ML-r²SCAN predicts that ZnGaAlTeSe3 in P1 has a bandgap (r2SCAN, SOC not included) of 2.11 eV.

ML-r²SCAN predicts that tetragonal CdTiO3 in No. 99 has a bandgap (r2SCAN, SOC not included) of 2.37 eV.

ML-r²SCAN predicts that huntite Mg3Ca(CO3)4 has a bandgap (r2SCAN, SOC not included) of 5.74 eV.

ML-r²SCAN gives orthorhombic Si16H22F4I2N2 in No. 62 a bandgap (r2SCAN, SOC not included) of 3.11 eV.